Values estimated by a neural network for known or invented materials (not simulated directly)

We ran an ML model of the study of a defect (r2SCAN+rVV10, against HSE06's band edges) on a N_S center in monoclinic As₄S₄ (P2₁/c) (remark: further charges may be stable) and found that its defect's formation energy in mid-gap, under the growth that favours it is 2.5 eV.

When F on O's site in La2WO6 (P212121) (in the growth that favours it most) is calculated with ML-r2SCAN with HSE06 band edges (remark: further charges may be stable), the formation energy with Fermi level in mid gap is -0.8 eV.

We ran ML-r2SCAN with HSE06 band edges on a P_Si center in monoclinic Ba₂O₈Si₃ (P2₁/c) (at the allowed chemical potentials that minimize its formation energy) (remark: further charges may be stable) and found that its formation energy with Fermi level in mid gap is 0.2 eV.

When N on O's site in LaAlO3 (R-3c) is calculated with an ML model of the study of a defect (r2SCAN, against HSE06's band edges) (remark: further charges may be stable), the defect's formation energy in mid-gap, under the growth that favours it is 1.5 eV.

When Ag vacancy in CsAgSiSe3 (C2/m) is calculated with an ML model of the study of a defect (r2SCAN+rVV10, against HSE06's band edges, with one trapped carrier's self-interaction removed) (remark: further charges may be stable), the defect's formation energy in mid-gap, under the growth that favours it is -0.1 eV.

We ran an ML model of the study of a defect (r2SCAN, against HSE06's band edges) on a N_Te center in orthorhombic InTe (Pnnm) (remark: further charges may be stable) and found that its defect's formation energy in mid-gap, under the growth that favours it is 2.5 eV.

When O on S's site in Na4Zn3S5 (Pnma) is calculated with an ML model of the study of a defect (r2SCAN, against HSE06's band edges) (remark: further charges may be stable), the defect's formation energy in mid-gap, under the growth that favours it is 0.7 eV.

We ran ML-r2SCAN with HSE06 band edges on a Pb_Zr center in triclinic ordered PbZr₀.₇₅Ti₀.₂₅O₃ (P1) (at the allowed chemical potentials that minimize its formation energy) (remark: further charges may be stable) and found that its formation energy with Fermi level in mid gap is 0.7 eV.

When a Hᵢ center in orthorhombic Ag₂O₅Ra₂ (Pna2₁) (at the allowed chemical potentials that minimize its formation energy) is calculated with ML-r2SCAN with HSE06 band edges (remark: further charges may be stable), the formation energy with Fermi level in mid gap is 0.5 eV.

We ran ML-r2SCAN with HSE06 band edges on a Sᵢ center in cubic CaS (Fm-3m) (at the allowed chemical potentials that minimize its formation energy) (remark: further charges may be stable) and found that its formation energy with Fermi level in mid gap is 2.1 eV.

We ran an ML model of the study of a defect (r2SCAN+rVV10, against HSE06's band edges) on a Si_Cu center in tetragonal Cu₇S₄Tl (P4/n) (remark: further charges may be stable) and found that its defect's formation energy in mid-gap, under the growth that favours it is 1.9 eV.

When a N_S center in monoclinic ordered CuInSe₁.₅S₀.₅ (C2) (at the allowed chemical potentials that minimize its formation energy) is calculated with ML-r2SCAN with HSE06 band edges (remark: further charges may be stable), the formation energy with Fermi level in mid gap is 2.6 eV.